amorphous Ge22Al20As23Te35 was studied in an ML model of a learned potential, where its volumetric mass density equals 4.82 g/cm3. Within an ML model of a learned potential, amorphous La48Si33Sr19 oxynitride with 39% N is found to have a volumetric mass density of 4.99 g/cm3. Within an ML model of a learned potential, amorphous Y39Al25Si23La13 oxide is found to have a volumetric mass density of 4.29 g/cm3. a-S0.51Ge0.24Ga0.13Te0.12 was studied in an ML model of a learned potential, where its volumetric mass density equals 3.57 g/cm3. Within an ML model of a learned potential, a-Al0.47Ta0.3Mg0.23O1.69 is found to have a volumetric mass density of 4.96 g/cm3. a-Te0.7As0.19Se0.11 was studied in an ML model of a learned potential, where its volumetric mass density equals 5.48 g/cm3. Within an ML model of a learned potential, amorphous silicon yttrium aluminum oxynitride (Si0.47Y0.41Al0.12O0.96N0.517) is found to have a volumetric mass density of 3.93 g/cm3. a-Se0.83As0.14Te0.03 was studied in an ML model of a learned potential, where its volumetric mass density equals 4.20 g/cm3.